Rough figures, taken from calculations and perturbed at random

According to approximate HSE06, C_O–Ga_Si in low quartz (silica) (remark: C_O–Ga_Si(+3) can rearrange into a lower defect; C_O–Ga_Si(+3) may not be converged; C_O–Ga_Si(+1) has rearranged away from the named sites; C_O–Ga_Si can rearrange into a lower defect; the host may rearrange around C_O–Ga_Si(+3)) has a transition level below conduction band (+3/+1) of 5.97 eV.